WU₂Cs₂S₁₀ (P2₁/c, monoclinic) by ML-DFT (r2SCAN) → electron DOS mass mde 11.4 m0